Estimated by a model fitted to DFT

the fcc Cu(111)/NiAs-type RhTe(10-11) interface was studied in ML-r2SCAN+rVV10, where its work of interfacial separation equals 2.26 J m⁻². Within ML-r2SCAN+rVV10, Pm-3m NbIr3(110) on Pm-3m HoRh(110) is found to have a work of interfacial separation of 4.31 J m⁻². Within ML-r2SCAN+rVV10, the cubic SrMg(100)/tetragonal TiAl(110) interface is found to have a work of interfacial separation of 1.92 J m⁻². Within ML-r2SCAN+rVV10, Fm-3m TiN(100) on Fd-3m MgAl2O4(100) (remark: this method failed a lab check: work of separation) is found to have a work of interfacial separation of 1.89 J m⁻². Within ML-r2SCAN+rVV10, Ni(111) deposited on LaInO3(001) (remark: this method failed a lab check: a work of adhesion's change between two substrates) is found to have a work of separation (WoS) of 1.89 J m⁻². Within ML-r2SCAN+rVV10, the hcp Os(0001)/cubic LaPb3(110) interface is found to have a work of interfacial separation of 2.62 J m⁻². the CrB-type TaB(001)/tetragonal MgF2(110) interface was studied in ML-r2SCAN+rVV10 (remark: this method failed a lab check: work of separation), where its work of interfacial separation equals 0.86 J m⁻². Within ML-r2SCAN+rVV10, Fm-3m NbN(100) on P63/mmc Ti2GaN(10-11) is found to have a work of interfacial separation of 2.1 J m⁻². the D0a TaNi3(100)/hexagonal Cr2AlC(10-10) interface was studied in ML-r2SCAN+rVV10, where its work of interfacial separation equals 2.78 J m⁻². Within ML-r2SCAN+rVV10, P6/mmm AlB2(0001) on Fm-3m Rb2S(110) (remark: this method failed a lab check: work of separation) is found to have a work of interfacial separation of 0.93 J m⁻². Within ML-r2SCAN+rVV10, Be(0001) deposited on BaO-terminated BaTiO3(001) (remark: this method failed a lab check: a work of adhesion's change between two substrates) is found to have a work of separation (WoS) of 0.82 J m⁻². Within ML-r2SCAN+rVV10, the kesterite Cu2ZnSnS4(001)/orthorhombic perovskite NaMgF3(010) interface is found to have a work of interfacial separation of 0.7 J m⁻². Within ML-r2SCAN+rVV10, I41/amd BaCu2O2(001) on P4/nmm BiOBr(001) is found to have a work of interfacial separation of 0.58 J m⁻². Within ML-r2SCAN+rVV10, the hexagonal Tm(10-11)/zircon-type YVO4(100) interface (remark: this method failed a lab check: work of separation) is found to have a work of interfacial separation of 2.68 J m⁻². the hexagonal La(0001)/β′-TaRu(101) interface was studied in ML-r2SCAN+rVV10, where its work of interfacial separation equals 2.97 J m⁻². I-43d Y2C3(100) on C2/m CuAl(001) was studied in ML-r2SCAN+rVV10, where its work of interfacial separation equals 2.66 J m⁻².